| formula | space group | functional | remark | result |
|---|---|---|---|---|
| amorphous Fe68B32 oxynitride with 50% N | - | ML-r²SCAN with HSE06's shift | a learned potential made the glass; this method failed a lab check | estimated band gap energy by the Tauc method 3.10 eV |
| rhombohedral Al2O3(0001) with a rhombohedral KLaO2(0001) overlayer, fit 2 | - | ML-r²SCAN+rVV10 with HSE06 band edges | - | valence band offset of the film with respect to the substrate 1.70 eV |
| Cmce Ba2PdF6(100) on R-3m BaSiF6(10-10) | - | ML-r²SCAN+rVV10 with HSE06 band edges | - | valence band offset of the film with respect to the substrate 2.62 eV |
| lanthanum molybdenum nitride LaMoN3 | No. 161 | ML-HSE06 | - | high-frequency dielectric constant ε∞ 10.3 |